Rough figures, taken from calculations and perturbed at random

formula & symmetry & system & functional & remark & result \\
\hline
corundum (Al$_{2}$O$_{3}$) & - & (Cl$_{O}$–v$_{O}$) defect complex & approximate HSE06 hybrid DFT & - & (+/0) defect level above the top of the valence band 6.7 eV \\
4H-SiC & P63mc & N on C's site next to S on C's site & approximate HSE06 hybrid DFT & - & (+/0) defect level above the top of the valence band 3.06 eV \\
monoclinic ZrO2 & P21/c & Ti on Zr's site next to a vacancy of Zr & approximate HSE06 hybrid DFT & the host may rearrange around Ti_Zr–v_Zr(-2); Ti_Zr–v_Zr can rearrange into a lower defect & (2−/4−) defect level above the top of the valence band 2.32 eV \\
HfZrO4 & Pc & La on Zr's site next to Sc on Hf's site, an ordered alloy & approximate HSE06 hybrid DFT & - & (0/2−) defect level above the top of the valence band 0.77 eV \\
wurtzite GaN & P63mc & C on N's site next to O on N's site & approximate HSE06 hybrid DFT & - & (+/0) defect level above the top of the valence band 0.08 eV \\
monoclinic HfO2 & P21/c & Sn on Hf's site next to Y on Hf's site & approximate HSE06 hybrid DFT & - & (−/3−) defect level above the top of the valence band 4.93 eV \\
Si & - & (Au$_{Si}$–C$_{i}$) defect complex & approximate HSE06 hybrid DFT & Au_Si–C_i(+1) can rearrange into a lower defect; Au_Si–C_i can rearrange into a lower defect & (+/0) defect level above the top of the valence band -0.05 eV \\
monoclinic Ga$_{2}$O$_{3}$ & - & (C$_{O}$–Ti$_{Ga}$) defect complex & approximate HSE06 hybrid DFT & the host may rearrange around C_O–Ti_Ga(+5); C_O–Ti_Ga(+5) may not be converged & (5+/3+) defect level above the top of the valence band 1.65 eV \\